Estimates, from a fitted model

ML-estimated bandgap [electron volts]:
NaH8C3SeNF6, 4.5
Li0.9Na0.1InTe2, 1.7
F-43m Al0.77In0.23As0.35Sb0.65, 1.5
Na2CaW2O8, 4.4
LiAl0.29Co0.71O2, 2.3
Al1.72In0.28HgSe4, 2.3
Al1.1Cu0.61Se2.39, 1.6
Zr2Rb3I9, 1.2